At the ML-DFT-r2SCAN level, La0.57Hf0.25Zr0.18O1.715 glass (remark: a learned potential made the glass) shows a dielectric constant κ (static) of 24.
At the ML-DFT-r2SCAN level, In0.68Hf0.17Ge0.15O1.66 glass (remark: a learned potential made the glass) shows a dielectric constant κ (static) of 16.
According to ML-DFT-r2SCAN, Sn0.54Zn0.25W0.21O1.96 glass (remark: a learned potential made the glass) has a dielectric constant κ (static) of 14.
At the ML-DFT-r2SCAN level, Ta0.66Hf0.34O2.33 glass (remark: a learned potential made the glass) shows a dielectric constant κ (static) of 18.
At the ML-DFT-r2SCAN level, amorphous Ir83B17 oxynitride with 30% N (remark: a learned potential made the glass) shows a dielectric constant κ (static) of 16.
According to ML-DFT-r2SCAN, In0.83Hf0.17O1.585 glass (remark: a learned potential made the glass) has a dielectric constant κ (static) of 17.
At the ML-DFT-r2SCAN level, amorphous Si63Ge20Ni17 oxide (remark: a learned potential made the glass) shows a dielectric constant κ (static) of 4.8.
At the ML-DFT-r2SCAN level, Mo62N38 glass (mass density 2.618 g cm⁻³) (remark: a learned potential made the glass) shows a dielectric constant κ (static) of 17.
At the ML-DFT-r2SCAN level, Ga17Ge35Te48 glass (remark: a learned potential made the glass) shows a dielectric constant κ (static) of 22.
At the ML-DFT-r2SCAN level, amorphous La37Sn33Sr30 oxide (remark: a learned potential made the glass) shows a dielectric constant κ (static) of 17.
According to ML-DFT-r2SCAN, Al0.67Te0.3Zr0.03O1.665 glass (remark: a learned potential made the glass) has a dielectric constant κ (static) of 11.
According to ML-DFT-r2SCAN, W0.76La0.24O2.64 glass (remark: a learned potential made the glass) has a dielectric constant κ (static) of 12.
According to ML-DFT-r2SCAN, amorphous S65B26Ge9 oxide (remark: a learned potential made the glass) has a dielectric constant κ (static) of 5.4.
At the ML-DFT-r2SCAN level, Y0.68Zr0.27Nb0.05O1.685 glass (remark: a learned potential made the glass) shows a dielectric constant κ (static) of 21.
According to ML-DFT-r2SCAN, In0.34Ga0.34Sn0.21Zn0.11O1.55 glass (remark: a learned potential made the glass) has a dielectric constant κ (static) of 14.
According to ML-DFT-r2SCAN, Nb21Se48Ta31 glass (remark: a learned potential made the glass) has a dielectric constant κ (static) of 19.
At the ML-DFT-r2SCAN level, amorphous Si62P30B8 oxynitride with 8% N (remark: a learned potential made the glass) shows a dielectric constant κ (static) of 4.2.
According to ML-DFT-r2SCAN, Ta0.45In0.37Sn0.18O2.04 glass (remark: a learned potential made the glass) has a dielectric constant κ (static) of 17.
At the ML-DFT-r2SCAN level, Si0.76Ca0.24OxNy glass (N/(N+O) = 0.62) (remark: a learned potential made the glass) shows a dielectric constant κ (static) of 9.
According to ML-DFT-r2SCAN, amorphous Fe66Si34 oxide (remark: a learned potential made the glass) has a dielectric constant κ (static) of 9.
At the ML-DFT-r2SCAN level, Si0.2Se0.8 glass (remark: a learned potential made the glass) shows a dielectric constant κ (static) of 6.5.
According to ML-DFT-r2SCAN, amorphous As51Al49 oxide (remark: a learned potential made the glass) has a dielectric constant κ (static) of 8.
According to ML-DFT-r2SCAN, amorphous In33Hf25Sn22Y20 oxide (remark: a learned potential made the glass) has a dielectric constant κ (static) of 17.
According to ML-DFT-r2SCAN, Bi28Ge14Se58 glass (remark: a learned potential made the glass) has a dielectric constant κ (static) of 19.
At the ML-DFT-r2SCAN level, Hf0.9Al0.1OxNy glass (N/(N+O) = 0.18) (remark: a learned potential made the glass) shows a dielectric constant κ (static) of 20.
According to ML-DFT-r2SCAN, Zn0.72Ge0.17Ga0.06Hf0.05O1.25 glass (remark: a learned potential made the glass) has a dielectric constant κ (static) of 12.
At the ML-DFT-r2SCAN level, Hf0.42Ti0.2Si0.19Al0.19O1.905 glass (remark: a learned potential made the glass) shows a dielectric constant κ (static) of 14.
At the ML-DFT-r2SCAN level, Si0.43B0.3Na0.27OxNy glass (N/(N+O) = 0.36) (remark: a learned potential made the glass) shows a dielectric constant κ (static) of 6.0.
According to ML-DFT-r2SCAN, Si0.73Ge0.18B0.09OxNy glass (N/(N+O) = 0.16) (remark: a learned potential made the glass) has a dielectric constant κ (static) of 4.7.
At the ML-DFT-r2SCAN level, Si0.47C0.53 glass (mass density 2.618 g cm⁻³) (remark: a learned potential made the glass) shows a dielectric constant κ (static) of 12.
According to ML-DFT-r2SCAN, amorphous Al₁₇.₈Ge₁₀.₃P₄.₆Si₂.₈O₆₄.₅ (remark: a learned potential made the glass) has a dielectric constant κ (static) of 6.7.
According to ML-DFT-r2SCAN, amorphous B54Sc46 oxide (remark: a learned potential made the glass) has a dielectric constant κ (static) of 10.